Rough figures, taken from calculations and perturbed at random

Compound & Case & Method & Remark & Result \\
\hline
4H-SiC & boron substituting for carbon paired with beryllium at a silicon site & approximate HSE06 & B_C–Be_Si can rearrange into a lower defect & binding energy with pair and constituents neutral 1.51 eV \\
monoclinic HfO2 & nearest-neighbor pair of interstitial F and a C_O substitution & approximate HSE06 & the host may rearrange around C_O–F_i(-1); C_O–F_i can rearrange into a lower defect; F_i can rearrange into a lower defect & fixed-charge binding energy for C_O(0) + F_i(-1) → C_O–F_i(-1) 1.8 eV \\
α-Al2O3 & C substituting for Al and Ti occupying one Al site on neighbouring sites & approximate HSE06 & - & binding energy (positive if they attract) (C_Al(+1) + Ti_Al(+1) → C_Al–Ti_Al(+2)) 0.29 eV \\
Si-I & C on Si's site next to Zn on Si's site & approximate HSE06 & - & binding energy at E_F = the conduction band's bottom 0.56 eV \\